Predictions of a model fitted to DFT for possibly hypothetical materials (not first-principles results).

Formula & Symmetry & Case & Method & Result \\
\hline
NbMgZn$_{2}$ & Pnma, orthorhombic & (101) surface plane & ML-r2SCAN & surface energy 1.5 J/m² \\
MgCu(NO$_{2}$)$_{4}$·H$_{2}$O & P2$_{1}$/c, monoclinic & - & ML-r2SCAN & hole effective mass 12 m_0 \\
Hf$_{6}$TaGa$_{2}$Ru$_{9}$ & Fmm2, orthorhombic & - & ML-r2SCAN & plasma energy 3.4 eV \\
K$_{6}$Rb$_{3}$In$_{3}$Sb$_{2}$As$_{4}$ & P4$_{2}$/n, tetragonal & (100) surface plane & ML-r2SCAN+rVV10 & surface energy 0.3 J/m² \\
Ag(111) on SiO2(001) (α-cristobalite structure) & - & - & ML-r2SCAN+rVV10 with HSE06 band edges & Schottky barrier Φ$_{n}$ 3.5 eV \\
MnFeGaO$_{4}$ & P2$_{1}$/m, monoclinic & - & ML-r2SCAN & predicted band-gap energy 0.7 eV \\
Mn3H4Br4Cl2 & P21 & - & ML-r2SCAN+U+rVV10 & predicted band-gap energy 3.4 eV \\
monoclinic LiSrTb3GeS4 & Cm & (100) face & ML-r2SCAN & surface energy 0.6 J/m² \\